Estimates, from a fitted model

Table. ML-estimated electrical resistivity [μΩ cm].
C4HfNbTaY | 62
Sr2Si3B (Fddd) | 75
Ho2CoAl4Ge2 | 43.2
Ba3CuN | 207
La2Al3B7 (Pcca) | 19.5
SrGa2Mo2 | 70
ZnMgGe | 43.9
In3Co10 (P6_3/m) | 56
Ti5.024Si2.528Al0.1344Ga0.3136 | 97
Nd2.5Ca2.5Ge4 | 105
Ni0.9Co0.1 | 6.0
SrAl9Fe2 | 126
Sr0.3Ca0.7Cr2As2 | 68
TmHfSiAgGe | 84
Zr3Nb5Cr6Sb3As3 | 226
Ce3InC0.3736Zr0.5604N0.025 | 190